Crystal	Symmetry	System	Theory	Remark	(+/0) level relative to the valence band maximum [eV]
ordered K0.5Na0.5O	P6_3/mmc	Na monovacancy (V_Na)	ML-r2SCAN with HSE06 band edges	further charges may be stable	0.48